ML estimates for possibly hypothetical materials.

monoclinic GaGeSm2 in P21/m
functional: ML-r²SCAN
Poisson's ratio: 0.21

orthorhombic Mg2PSb2 in Immm
functional: ML-r2SCAN+rVV10
speed of longitudinal sound waves: 4.2 km s⁻¹

R-3m RbLaSe2(0001) on I4/mmm BaO2(001)
functional: ML-r2SCAN+rVV10
dipole potential step across the interface: -0.4 eV

rhombohedral KLaO2 in R-3m
functional: ML-r²SCAN
average energy of the polar longitudinal-optic modes: 58 meV

tetragonal Fe2Sn2Yb in I4/mmm
functional: ML-r²SCAN
11 component of the elastic stiffness tensor in Voigt notation: 103 GPa

NiTi2Mo7S18 in P-31m
functional: ML-r²SCAN
total magnetic moment per atom: 0.00 Bohr magnetons per atom

monoclinic CsI4K2Rb in P2/m
functional: ML-r2SCAN shifted to the HSE06 gap+SOC
energy at which direct absorption first reaches 10 per micrometre: 5.4 eV

K3ZrF7 in P1
functional: ML-r2SCAN+rVV10
pressure coefficient of the band gap dE_g/dP: 46 meV/GPa

rhombohedral B6C2Ca5O18 in R3c
functional: ML-r²SCAN
average phonon frequency ⟨ω⟩: 580 cm⁻¹

orthorhombic CsS3TeU in Cmcm
functional: ML-r2SCAN+rVV10
estimated SOC-corrected band gap: 0.2 eV

tetragonal La2PdSe4 in I4/mmm
functional: ML-r²SCAN
Poisson's ratio: 0.33

monoclinic Ga2Se5 in C2/m
functional: ML-r2SCAN+rVV10
66 component of the elastic stiffness tensor in Voigt notation: 16 GPa